Machine-learning estimates, not calculations

surrogate HSE06 run on monoclinic ZrO2, Be_Zr-Ge_Zr pair (remark: shallow levels aren't counted) finished: transition level above valence band (0/-2) = 1.58 eV